Values estimated by a neural network.

β-Ga2O3(001)/Hf2Ga interface | ML-r²SCAN with HSE06 band edges (remark: this method failed a lab check) | electron barrier: -0.07 eV
GaN(000-1)/EuSi2 interface | ML-r²SCAN with HSE06 band edges (remark: this method failed a lab check) | electron barrier: 0.71 eV
4H-SiC(0001)/PdAs2 interface | ML-r²SCAN with HSE06 band edges (remark: this method failed a lab check) | electron barrier: 1.20 eV
ZnS(001)/PdTe2 interface | ML-r²SCAN with HSE06 band edges (remark: this method failed a lab check) | electron barrier: 1.97 eV
CuZn on Ge(001) | ML-r²SCAN with HSE06 band edges (remark: this method failed a lab check) | electron barrier: 0.58 eV
AlN(000-1)/FeB4 interface | ML-r²SCAN with HSE06 band edges (remark: this method failed a lab check) | electron barrier: 1.56 eV
c-BN(001)/TaMoN interface | ML-r²SCAN with HSE06 band edges (remark: this method failed a lab check) | electron barrier: 3.43 eV
AgZn on GaP(110) | ML-r²SCAN with HSE06 band edges (remark: this method failed a lab check) | electron barrier: 1.44 eV
Ge(110)/PtSn interface | ML-r²SCAN with HSE06 band edges (remark: this method failed a lab check) | electron barrier: 0.66 eV
InAlAs2(001)/Er2Pt interface | ML-r²SCAN with HSE06 band edges (remark: this method failed a lab check; 4f levels left out) | electron barrier: 0.20 eV
Ti2Cu3 on ZnSe(110) | ML-r²SCAN with HSE06 band edges (remark: this method failed a lab check) | electron barrier: 0.58 eV
AlGaN2(10-10)/LaPb3 interface | ML-r²SCAN with HSE06 band edges (remark: this method failed a lab check) | electron barrier: 1.84 eV
diamond(001)/Ti3Au interface | ML-r²SCAN with HSE06 band edges (remark: this method failed a lab check) | electron barrier: 3.80 eV
SiGe(001)/Ni2Si interface | ML-r²SCAN with HSE06 band edges (remark: this method failed a lab check) | electron barrier: 0.71 eV
AuGa2 on β-Ga2O3(001) | ML-r²SCAN with HSE06 band edges (remark: this method failed a lab check) | electron barrier: 0.79 eV
AlGaN2(0001)/PtSn interface | ML-r²SCAN with HSE06 band edges (remark: this method failed a lab check) | electron barrier: 1.86 eV
SiGe(110)/YNi3 interface | ML-r²SCAN with HSE06 band edges (remark: this method failed a lab check) | electron barrier: 0.58 eV
6H-SiC(000-1)/Ti2Ga3 interface | ML-r²SCAN with HSE06 band edges (remark: this method failed a lab check) | electron barrier: 0.96 eV
TiRe on ZnO(10-10) | ML-r²SCAN with HSE06 band edges (remark: this method failed a lab check) | electron barrier: -0.22 eV
4H-SiC(0001)/Ca5Si3 interface | ML-r²SCAN with HSE06 band edges (remark: this method failed a lab check) | electron barrier: 1.10 eV
ScB2 on AlP(110) | ML-r²SCAN with HSE06 band edges (remark: this method failed a lab check) | electron barrier: 0.67 eV
F-terminated diamond(001)/HfGe2 interface | ML-r²SCAN with HSE06 band edges (remark: this method failed a lab check) | electron barrier: 0.58 eV
Si(110)/Mo3Ge interface, with segregated P | ML-r²SCAN with HSE06 band edges (remark: this method failed a lab check) | electron barrier: 0.40 eV
GaAs(001)/Mo5Si3 interface | ML-r²SCAN with HSE06 band edges (remark: this method failed a lab check) | electron barrier: 0.67 eV
AlGaN2(000-1)/HfSi interface | ML-r²SCAN with HSE06 band edges (remark: this method failed a lab check) | electron barrier: 1.51 eV
c-BN(001)/LaH2 interface | ML-r²SCAN with HSE06 band edges (remark: this method failed a lab check) | electron barrier: 3.20 eV
ZrIr2 on β-Ga2O3(100) | ML-r²SCAN with HSE06 band edges (remark: this method failed a lab check) | electron barrier: 0.28 eV
O-terminated diamond(111)/MoNi4 interface | ML-r²SCAN with HSE06 band edges (remark: this method failed a lab check) | electron barrier: 3.75 eV
CdS(0001)/ZrNi2Ga interface | ML-r²SCAN with HSE06 band edges (remark: this method failed a lab check) | electron barrier: -0.34 eV
diamond(001)/ZrC interface | ML-r²SCAN with HSE06 band edges (remark: this method failed a lab check) | electron barrier: 4.14 eV
ErH2 on BeTe(110) | ML-r²SCAN with HSE06 band edges (remark: this method failed a lab check; 4f levels left out) | electron barrier: 1.25 eV
Si(001)/TiAl3 interface | ML-r²SCAN with HSE06 band edges (remark: this method failed a lab check) | electron barrier: 0.30 eV